Learned estimates of DFT results for possibly hypothetical materials (not first-principles results)

Calculations on InxGa1−xAs (x = 0.125)/Al0.0625Ga0.9375As0.0625Sb0.9375 (substrate: Al0.6875Ga0.3125As(001)) with ML-HSE06 + spin-orbit coupling (remark: this method failed a lab check) yield a VBM of In0.125Ga0.875As relative to Al0.0625Ga0.9375As0.0625Sb0.9375 of -1.00 eV.
With ML-HSE06 + spin-orbit coupling, we obtain for GaAs0.6875P0.3125/Al0.4375Ga0.5625As0.4375Sb0.5625 on GaAs(001) (remark: this method failed a lab check) a VBM of GaAs0.6875P0.3125 relative to Al0.4375Ga0.5625As0.4375Sb0.5625 of -0.63 eV.